Machine-learning estimates, not calculations

formula, method, work of separation [J/m²]
Fm-3m Ar(100) on R-3c ScBO3(10-14), estimated r2SCAN+rVV10, 0.15